Machine-learning estimates, not calculations

CuZn(110) on SiO2(111) (α-cristobalite structure) by surrogate r²SCAN+rVV10 (remark: this method failed a lab check: a work of adhesion's change between two substrates) => W_sep 0.58 J/m²
YB12(100)/SrO2(001) junction by surrogate r²SCAN+rVV10 (remark: this method failed a lab check: work of separation) => W_sep 3.59 J/m²
TbAs(100)/tetragonal GeO2(100) junction by surrogate r²SCAN+rVV10 (remark: this method failed a lab check: work of separation) => W_sep 1 J/m²
Cmcm V2B3(010) on Fm-3m Ag(111) by surrogate r²SCAN+rVV10 => W_sep 2.85 J/m²
Pd(100)/FeSe2(101) junction by surrogate r²SCAN+rVV10 (remark: this method failed a lab check: work of separation) => W_sep 2.26 J/m²
ThTe(111)/Pd2Si(0001) junction by surrogate r²SCAN+rVV10 => W_sep 3.03 J/m²
P6/mmm LaZn5(0001) on R-3c AlF3(0001) by surrogate r²SCAN+rVV10 (remark: this method failed a lab check: work of separation) => W_sep 0.92 J/m²
TaN(10-10) [P-62m]/Ti5Si3(10-10) junction by surrogate r²SCAN+rVV10 => W_sep 4.5 J/m²
P63/mmc NiAs(10-10) on I-42d CuGaSe2(101) by surrogate r²SCAN+rVV10 (remark: this method failed a lab check: work of separation) => W_sep 0.7 J/m²
CuAu(101) on BaF2(110) by surrogate r²SCAN+rVV10 (remark: this method failed a lab check: a work of adhesion's change between two substrates) => W_sep 0.44 J/m²
Mg(0001)/Ti5Se4(110) junction by surrogate r²SCAN+rVV10 => W_sep 0.82 J/m²
TbAs(100)/Ni3Sn4(001) junction by surrogate r²SCAN+rVV10 => W_sep 1.3 J/m²
MgH2(101)/ZnSiO3(100) junction by surrogate r²SCAN+rVV10 => W_sep 1.41 J/m²
Pbca HfO2(010) on Fd-3m C(110) by surrogate r²SCAN+rVV10 => W_sep 2.48 J/m²
SrGd2O4(001)/SiO2(100) [P4_12_12] junction by surrogate r²SCAN+rVV10 => W_sep 2.41 J/m²
SrNbO3(010)/Rh(111) junction by surrogate r²SCAN+rVV10 => W_sep 3.34 J/m²